At the ML-r²SCAN level, Zn and Ni on each other's sites in NiZn [Pm-3m] (charge: 0) shows an antisite pair formation energy (nearby sites) of 1.10 eV.
At the ML-r²SCAN level, the Zn–Be antisite pair in Zn₃BeTe₄ [P-43m, no. 215] (charge: 0) shows an antisite pair formation energy (nearby sites) of -0.01 eV.
At the ML-r²SCAN+U level, the Ge–V antisite pair in ordered VSi₀.₅Ge₀.₅O₃ [R-3, no. 148] (charge: 0) shows an antisite pair formation energy (nearby sites) of 2.59 eV.
According to ML-r²SCAN, the La–Sr antisite pair in LaSrRhPt [F222, no. 22] (charge: 0) has an antisite pair formation energy (nearby sites) of -0.04 eV.
According to ML-r²SCAN, the Si–Zn antisite pair in ZnSiP₂ [I-42d, no. 122] (charge: 0) has an antisite pair formation energy (nearby sites) of 1.24 eV.
At the ML-r²SCAN level, the Sr–Zn antisite pair in SrZnGe₃S₈ [C2/m, no. 12] (charge: 0) shows an antisite pair formation energy (nearby sites) of 2.17 eV.
At the ML-r²SCAN+rVV10 level, the Bi–Mg antisite pair in Mg₂In₃Bi₄ [C2/m, no. 12] (charge: 0) shows an antisite pair formation energy (nearby sites) of 0.98 eV.
According to ML-r²SCAN, the Ga–Al antisite pair in Ti₃Ga₂Al [C2/c, no. 15] (charge: 0) has an antisite pair formation energy (nearby sites) of 0.03 eV.